{"formula": "tetragonal Cs-Ru-Ga compound CsRu2Ga4", "sg": "I4/mmm", "xc": "ML-DFT (PBEsol)", "bulk modulus [GPa]": 50}
{"formula": "Sr2ZnSb2", "sg": "Ibam", "xc": "ML-r2SCAN+rVV10", "bulk modulus [GPa]": 41}
{"formula": "RbZr2InN4", "sg": "P63mc", "xc": "ML-DFT (r2SCAN)", "bulk modulus [GPa]": 138}
{"formula": "tetragonal Zr-Pt-Ag compound Zr2Pt2Ag", "sg": "P4/mbm", "xc": "ML-DFT (r2SCAN)", "bulk modulus [GPa]": 160}
{"formula": "farringtonite-type MgCo2(PO4)2", "xc": "ML-r2SCAN+U", "bulk modulus [GPa]": 83}
{"formula": "tetragonal Al-Pt compound AlPt2", "sg": "I4/mmm", "xc": "ML-DFT (r2SCAN)", "bulk modulus [GPa]": 217}
{"formula": "triclinic RbNa2Li6P3S12", "sg": "P-1", "xc": "ML-r2SCAN+rVV10", "bulk modulus [GPa]": 26}
{"formula": "orthorhombic Ba2AgN (barium silver nitride)", "sg": "Cmcm", "xc": "ML-DFT (r2SCAN)", "bulk modulus [GPa]": 33}
{"formula": "tetragonal Sn-Co-Cu compound SnCo2Cu", "sg": "P4/mmm", "xc": "ML-DFT (r2SCAN)", "bulk modulus [GPa]": 139}
{"formula": "orthorhombic Sr7In3N2 (strontium indium nitride)", "sg": "Cmmm", "xc": "ML-DFT (PBEsol)", "bulk modulus [GPa]": 38}
{"formula": "tetragonal Al30Co2Sb15Pt4", "sg": "I422", "xc": "ML-DFT (r2SCAN)", "bulk modulus [GPa]": 80}
{"formula": "tetragonal Ta-Zr-Zn compound TaZr6Zn", "sg": "P4/mmm", "xc": "ML-DFT (r2SCAN)", "bulk modulus [GPa]": 102}